Surrogate-model predictions

| crystal | method | remark | interfacial work of separation [J/m^2] |
|---|---|---|---|
| Sb(0001) (R-3m) on top of MnO2(100) (P42/mnm) | estimated r²SCAN+rVV10 | this method failed a lab check: work of separation | 0.9 |